Estimated by a model fitted to DFT

crystal & theory & remark & work of separation W$_{sep}$ [J/m²] \\
\hline
Pm$\bar{3}$n trimolybdenum silicide (100)/I$\bar{4}$2d CuBSe$_{2}$ (110) junction & ML-r2SCAN+rVV10 & this method failed a lab check: work of separation & 2.13 \\
I4/mmm Sr2TiO4(001) on R3c Ag3AsS3(11-20) & ML-r2SCAN+rVV10 & - & 0.62 \\
Pm$\bar{3}$m YPd$_{3}$ (100)/Fm$\bar{3}$m lead sulfide (100) junction & ML-r2SCAN+rVV10 & this method failed a lab check: work of separation & 2.08 \\
cobalt aluminide (110)/W-ended ditungsten boride (001) (CuAl2 structure) interface & ML-r2SCAN+rVV10 & this method has passed no lab check, and failed one on pairs that react & 5.12 \\
I4/mmm Y2BiO2(001) on P4mm BaTiO3(110) & ML-r2SCAN+rVV10 & this method failed a lab check: work of separation & 1.78 \\
gold (111)/yttrium tantalate (010) (M′-fergusonite structure) interface & ML-r2SCAN+rVV10 & this method failed a lab check: a work of adhesion's change between two substrates & 0.53 \\
P$\bar{6}$m2 zirconium monotelluride (10$\bar{1}$1)/Pnnm iron diarsenide (010) junction & ML-r2SCAN+rVV10 & this method failed a lab check: work of separation & 2.31 \\
thallium (0001)/barium sulfate (100) (baryte structure) interface & ML-r2SCAN+rVV10 & this method failed a lab check: a work of adhesion's change between two substrates & 0.42 \\
P2$_{1}$3 zirconium oxysulfide (110)/R$\bar{3}$m barium orthovanadate (01$\bar{1}$2) junction & ML-r2SCAN+rVV10 & - & 1.3 \\
molybdenum (110)/pentatitanium trisilicide (10$\bar{1}$0) (Mn5Si3 structure) interface & ML-r2SCAN+rVV10 & this method has passed no lab check, and failed one on pairs that react & 4.61 \\
P6$_{3}$/mmc Ti$_{2}$InN (10$\bar{1}$0)/F$\bar{4}$3m gallium nitride (110) junction & ML-r2SCAN+rVV10 & this method failed a lab check: work of separation & 1.82 \\
R-3m HgIn(01-12) on I-42d SiO2(101) & ML-r2SCAN+rVV10 & this method failed a lab check: work of separation & 1.52 \\
cobalt aluminide (110)/magnesium titanate (10$\bar{1}$4) (ilmenite structure) interface & ML-r2SCAN+rVV10 & this method failed a lab check: a work of adhesion's change between two substrates & 1.3 \\
tantalum (110)/yttrium diboride (10$\bar{1}$1) (aluminium diboride structure) interface & ML-r2SCAN+rVV10 & this method has passed no lab check, and failed one on pairs that react & 3.41 \\
Fm$\bar{3}$m nickel (110)/R$\bar{3}$m Pt$_{2}$Te$_{3}$ (0001) junction & ML-r2SCAN+rVV10 & - & 2.18 \\
Cmcm barium zinc oxysulfide (110)/Pnma calcium hydride (001) junction & ML-r2SCAN+rVV10 & - & 1.41 \\
I$\bar{4}$3d Sc$_{4}$C$_{3}$ (110)/C2/m indium germanate (110) junction & ML-r2SCAN+rVV10 & - & 3.36 \\
Pnma Ni2Si(100) on F-43m AlP(110) & ML-r2SCAN+rVV10 & this method failed a lab check: work of separation & 2.24 \\
Fd$\bar{3}$m SrPd$_{2}$ (111)/R$\bar{3}$c lanthanum aluminate (0001) junction & ML-r2SCAN+rVV10 & this method failed a lab check: work of separation & 1.42 \\
I4/mmm Sm2O2Te(103) on P4/nmm PbBrF(001) & ML-r2SCAN+rVV10 & - & 0.5 \\
P$\bar{6}$m2 tantalum nitride (10$\bar{1}$0)/P4$_{2}$/mnm tin dioxide (110) junction & ML-r2SCAN+rVV10 & this method failed a lab check: work of separation & 1.3 \\
Fd$\bar{3}$m LiZn (100)/P6$_{3}$/mmc SrAgP (10$\bar{1}$0) junction & ML-r2SCAN+rVV10 & this method failed a lab check: work of separation & 1.16 \\
P$\bar{3}$m1 discandium carbide (0001)/Pmn2$_{1}$ tantalum iridium telluride (001) junction & ML-r2SCAN+rVV10 & - & 1.78 \\
Pnma chrome carbide (001)/Im$\bar{3}$m cesium (100) junction & ML-r2SCAN+rVV10 & - & 0.76 \\
P63/mmc Zn(0001) on Cmcm InPO4(010) & ML-r2SCAN+rVV10 & this method failed a lab check: work of separation & 0.7 \\
P$\bar{3}$m1 calcium iodide (0001)/P3$_{1}$21 selenium (10$\bar{1}$0) junction & ML-r2SCAN+rVV10 & - & 0.16 \\
P4/mmm platinum manganese (101)/R$\bar{3}$m silver indium oxide (11$\bar{2}$0) junction & ML-r2SCAN+rVV10 & this method failed a lab check: work of separation & 1.77 \\
Ccce AuSn$_{4}$ (001)/P6$_{3}$/mmc ScAl$_{3}$C$_{3}$ (0001) junction & ML-r2SCAN+rVV10 & this method failed a lab check: work of separation & 1.86 \\
Pnma SrCaGe(100) on P-3m1 MgBe2N2(0001) & ML-r2SCAN+rVV10 & - & 0.44 \\
P6$_{3}$mc molybdenum mononitride (10$\bar{1}$1)/P6$_{3}$/m silicon nitride (10$\bar{1}$0) junction & ML-r2SCAN+rVV10 & this method failed a lab check: work of separation & 3.8 \\
P$\bar{3}$m1 CaZn$_{2}$P$_{2}$ (10$\bar{1}$1)/Cmcm barium zinc oxysulfide (010) junction & ML-r2SCAN+rVV10 & - & 0.49 \\
Pm$\bar{3}$m Pd$_{3}$Sn (110)/P2$_{1}$3 rhodium silicide (110) junction & ML-r2SCAN+rVV10 & - & 3.17 \\